# Approximate values from a learned model for materials that may not exist (not first-principles results)

When CaBi2SiO6 (Pnma) is calculated with ML-DFT (PBEsol), the modulus of rigidity (G) is 32 GPa.